Machine-learning estimates, not calculations

Q: What does surrogate HSE06 give for the Mg_Si-Mn_i pair in 4H-SiC (remark: shallow levels aren't counted)?
A: The transition level above valence band (+1/0) is 1.27 eV.

Q: What does estimated HSE06 give for substitutional P on the O site and the O vacancy side by side in fluorite CeO2 (remark: shallow levels aren't counted)?
A: The ε(+1/-1) − E_V is 3.23 eV.

Task: estimate the estimated HSE06 result for one B atom in place of a host Ga atom paired with substitutional Y on the Ga site at nearest-neighbour distance in zinc-blende GaAs (space group F-43m).
Answer: binding energy with the Fermi level at mid-gap 0.18 eV

Q: What does ML-r2SCAN give for S atom at an interstitial site, q = +2 in zinc-blende GaP?
A: The diffusion barrier is 1.35 eV.

Q: What does ML-HSE06 give for beryllium on the silicon site paired with substitutional palladium on the silicon sublattice in silicon?
A: The binding energy (positive if they attract) (Be_Si(-2) + Pd_Si(+2) → Be_Si–Pd_Si(0)) is 1.95 eV.

Task: estimate the ML-HSE06 result for substitutional Sc on the Zr site as a nearest neighbour of Sc on the Hf sublattice in HfZrO4 (space group Pc) (an ordered alloy) (remark: shallow levels aren't counted).
Answer: +2/+1 level below the conduction band minimum 5.15 eV

Q: What does surrogate HSE06 give for the Ca_B-Ca_B complex in bulk hexagonal BN?
A: The pair binding energy at total charge 0 is 1.87 eV.

Task: estimate the ML-estimated HSE06 result for a Ga_Al substitution paired with Sb substituting for Al in wurtzite AlN.
Answer: binding energy (positive if they attract) (Fermi level at mid-gap) 0 eV

Task: estimate the surrogate r2SCAN result for Sb in interstitial configuration with charge +1 in α-Al2O3.
Answer: long-range migration barrier 2.19 eV

Q: What does estimated HSE06 give for a complex of an I_O substitution and Sr in place of one Hf atom in monoclinic HfO2?
A: The fixed-charge binding energy (q = +4) is 1.96 eV.

Task: estimate the surrogate HSE06 result for an extra Li atom between lattice sites paired with the Y_Ga substitutional defect at nearest-neighbour distance in wurtzite GaN.
Answer: binding energy for E_F pinned at mid-gap 0.11 eV

Q: What does ML-HSE06 give for Mo on In's site next to interstitial C in bixbyite In2O3 (space group Ia-3)?
A: The binding energy (positive if they attract) (Mo_In(+1) + C_i(+1) → Mo_In–C_i(+2)) is 0.79 eV.

Q: What does ML-estimated HSE06 give for the nearest-neighbour pair of the Ga-on-P substitution and the P monovacancy in zinc-blende InP?
A: The binding energy, neutral complex from neutral partners is 1.21 eV.

Q: What does ML-HSE06 give for a complex of a C_i interstitial and a Li atom at an interstitial site in diamond (remark: shallow levels aren't counted)?
A: The transition level above valence band (+1/0) is 2.15 eV.

Task: estimate the ML-predicted HSE06 result for the Al_Mg substitutional defect directly beside an extra Ni atom between lattice sites in MgO (space group Fm-3m) (remark: shallow levels aren't counted).
Answer: transition level above valence band (+3/+2) 1.8 eV

Q: What does ML-estimated HSE06 give for the Be_Ga-Ni_i pair in zinc-blende GaSb (space group F-43m)?
A: The neutral complex dissociation energy is 0.25 eV.

Task: estimate the ML-HSE06 result for a single N interstitial next to Lu on the Ca sublattice in fluorite CaF2.
Answer: binding energy (positive if they attract) (Fermi level at the conduction band's bottom) 0.12 eV

Task: estimate the ML-HSE06 result for the first-neighbour pair formed by a single S atom replacing O and the N-on-O substitution in rutile GeO2 (space group P42/mnm).
Answer: pair binding energy at total charge +3 2.43 eV

Task: estimate the ML-predicted HSE06 result for the C_O substitutional defect directly beside a single Li atom replacing Zr in monoclinic ZrO2 (remark: shallow levels aren't counted).
Answer: -3/-5 level, VBM-referenced 4.04 eV

Q: What does surrogate HSE06 give for a complex of H at an interstitial site and a single Sr atom replacing Be at nearest-neighbour separation in wurtzite BeO (remark: shallow levels aren't counted)?
A: The energy of the -1/-3 transition above the valence band top is 9.34 eV.

Q: What does surrogate HSE06 give for a complex of the Re-on-Ga substitution and Cl occupying one O site at nearest-neighbour separation in beta-Ga2O3 (space group C2/m)?
A: The binding energy in the neutral charge state is 0.04 eV.

Q: What does estimated r2SCAN give for H migration by the vacancy mechanism in TaN (space group P-6m2) (WC-type, on Ta's site, paired with a vacancy of Ta)?
A: The migration energy is 2.88 eV.

Task: estimate the ML-predicted HSE06 result for a Cu_i interstitial beside indium replacing a germanium atom in diamond-cubic Ge (space group Fd-3m).
Answer: complex binding energy, In_Ge(-1) + Cu_i(+1) → In_Ge–Cu_i(0) 0.37 eV

Q: What does ML-HSE06 give for Cu on Al's site next to Mn on Al's site in zinc-blende AlAs (remark: shallow levels aren't counted)?
A: The position of the -2/-3 level above the VBM is 1.65 eV.

Task: estimate the ML-HSE06 result for the Lu-on-Si substitution adjacent to one Be atom in place of a host Si atom in beta-Si3N4 (space group P63/m) (remark: shallow levels aren't counted).
Answer: 0/-1 level, VBM-referenced 1.03 eV

Task: estimate the surrogate HSE06 result for a Co atom at an interstitial site beside W in place of one La atom in A-type La2O3.
Answer: pair binding energy (W_La(+1) + Co_i(+1) → W_La–Co_i(+2)) 0.59 eV

Task: estimate the ML-predicted HSE06 result for a Fe interstitial beside O in place of one Se atom in 2H-WSe2 (remark: shallow levels aren't counted).
Answer: thermodynamic +1/0 level above the valence band 1.26 eV

Task: estimate the estimated HSE06 result for a complex of Hf in place of one W atom and substitutional Ta on the W sublattice in bulk 2H-WS2.
Answer: binding energy, neutral complex from neutral partners -0.03 eV

Task: estimate the ML-estimated HSE06 result for the nearest-neighbour configuration of Ni at an interstitial site and the Mg-on-Sc substitution in cubic Sc2O3 (remark: shallow levels aren't counted).
Answer: ε(+1/0) above the valence band maximum 2.61 eV

Task: estimate the estimated HSE06 result for a complex of substitutional As on the Zn site and Ga substituting for Zn at nearest-neighbour separation in wurtzite ZnO (remark: shallow levels aren't counted).
Answer: transition level below conduction band (+3/+2) 1.57 eV

Q: What does ML-estimated HSE06 give for a complex of Si replacing a S atom and Te substituting for S in 2H-MoS2 (space group P63/mmc) (remark: shallow levels aren't counted)?
A: The thermodynamic -1/-2 level above the valence band is 1.3 eV.

Task: estimate the estimated HSE06 result for C substituting for Cu in the first coordination shell of W substituting for Cu in cuprite Cu2O.
Answer: binding energy at E_F = mid-gap 0.27 eV